Machine-learning estimates, not calculations

1. F-43m InP(100) covered by Pm-3m CoAl(100): ML-r2SCAN+rVV10 (remark: this method failed a lab check: work of separation) W_sep 4.24 J m-2
2. P63/mmc WB2(0001) on P-6m2 WC(10-11): ML-r2SCAN+rVV10 W_sep 5.46 J m-2
3. P3121 AlAsO4(01-12) on R-3m NaHF2(01-12): ML-r2SCAN+rVV10 W_sep 0.79 J m-2
4. R-3 Ba₂BiSbO₆(01-12) covered by I-4 ZnAl₂Te₄(100): ML-r2SCAN+rVV10 W_sep 0.37 J m-2
5. Pnnm In₄Se₃(010) covered by Pnnm PtGe₂(010): ML-r2SCAN+rVV10 (remark: this method failed a lab check: work of separation) W_sep 0.59 J m-2
6. anti-anatase-structured Mo₂N(001)–Mg(0001) interface: ML-r2SCAN+rVV10 (remark: this method has passed no lab check, and failed one on pairs that react) W_sep 2.43 J m-2
7. CuPd(110) on Mo2C(111) (ζ-Fe2N structure): ML-r2SCAN+rVV10 (remark: this method has passed no lab check, and failed one on pairs that react) W_sep 3.53 J m-2
8. Al(111) on NaF(001) (rock salt structure): ML-r2SCAN+rVV10 (remark: this method failed a lab check: a work of adhesion's change between two substrates) W_sep 0.32 J m-2
9. C2/m Pt₃Si(10-1) covered by Pm-3m TmMg(100): ML-r2SCAN+rVV10 W_sep 4.33 J m-2
10. Pm-3m ScAl3(100) on Fm-3m SrS(100): ML-r2SCAN+rVV10 (remark: this method failed a lab check: work of separation) W_sep 1.22 J m-2
11. Im-3m Na(110) covered by P6₂22 NbSi₂(10-10): ML-r2SCAN+rVV10 W_sep 1.32 J m-2
12. P4₂/mnm MoO₂(001) covered by P6₃/mmc NbSe₂(0001): ML-r2SCAN+rVV10 W_sep 1.08 J m-2
13. Fd-3m LuRh₂(110) covered by P-3m1 Ni₂In₃(10-10): ML-r2SCAN+rVV10 W_sep 3.24 J m-2
14. P-6m2 LiPd(10-11) covered by I4/mcm Pt₃Ge(101): ML-r2SCAN+rVV10 W_sep 2.94 J m-2
15. I-42m Cu2ZnGeSe4(101) on P21/c HfO2(10-1): ML-r2SCAN+rVV10 W_sep 0.86 J m-2
16. Immm Na₂PtO₂(011) covered by P6₃/mmc Tm(10-10): ML-r2SCAN+rVV10 (remark: this method failed a lab check: work of separation) W_sep 1.33 J m-2
17. P6₃/mmc Nb₂GaC(0001) covered by P6₃/mcm Y₅Si₃(0001): ML-r2SCAN+rVV10 W_sep 3.65 J m-2
18. Im-3m W(111) on I4/mcm CuAl2(101): ML-r2SCAN+rVV10 W_sep 4.25 J m-2
19. P-3m1 SrMg₂As₂(10-11) covered by Pnma TaVO₅(100): ML-r2SCAN+rVV10 W_sep 0.61 J m-2
20. I-42m Cu₂CdGeTe₄(103) covered by P6₃/mmc Hf(0001): ML-r2SCAN+rVV10 (remark: this method failed a lab check: work of separation) W_sep 2.7 J m-2
21. R-3m Y₂C(0001) covered by Fm-3m Al(111): ML-r2SCAN+rVV10 W_sep 2.42 J m-2
22. Pnma SnSe(100) covered by P6₃/mmc Ru(10-11): ML-r2SCAN+rVV10 (remark: this method failed a lab check: work of separation) W_sep 1.97 J m-2
23. Fm-3m Cu(100) covered by Pm-3n Nb₃Sn(100): ML-r2SCAN+rVV10 W_sep 3.15 J m-2
24. Fm-3m ScN(100) covered by Pm-3m HoHg(100): ML-r2SCAN+rVV10 (remark: this method failed a lab check: work of separation) W_sep 1.93 J m-2